compound & method & electron barrier [eV] \\
\hline
CuAu(101)–Na2O(110) (antifluorite type) interface & ML-r2SCAN+rVV10 with HSE06 band edges & 1.22 \\
Rh(001)–ZnTiO3(0001) (ilmenite type) interface & ML-r2SCAN+rVV10 with HSE06 band edges & 2.08 \\
RuAl(110) on CeO2(110) (fluorite structure) & ML-r2SCAN+rVV10 with HSE06 band edges & 0.74 \\
CoAl(110) on Ga2O3(01−12) (corundum structure) & ML-r2SCAN+rVV10 with HSE06 band edges & 0.96 \\
TiN(001)–Li2CO3(001) (zabuyelite type) interface & ML-r2SCAN+rVV10 with HSE06 band edges & 2.00 \\
Ni(001)–NaTaO3(120) (orthorhombic perovskite type) interface & ML-r2SCAN+rVV10 with HSE06 band edges & 0.36 \\
Mo(110) on LaGaO3(010) (orthorhombic perovskite structure) & ML-r2SCAN+rVV10 with HSE06 band edges & 2.11 \\
Ga(010)–BaWO4(001) (scheelite type) interface & ML-r2SCAN+rVV10 with HSE06 band edges & 1.91 \\
Pd(001) on Ca-ended CaTiO3(010) (orthorhombic perovskite structure) & ML-r2SCAN+rVV10 with HSE06 band edges & 1.63 \\
Pb(111)–CaTiO3(100) (orthorhombic perovskite type) interface & ML-r2SCAN+rVV10 with HSE06 band edges & 0.23 \\
Sc(0001)–GaPO4(01−12) (berlinite type) interface & ML-r2SCAN+rVV10 with HSE06 band edges & 1.76 \\
V(110) on LaOBr(001) (matlockite structure) & ML-r2SCAN+rVV10 with HSE06 band edges & 1.18 \\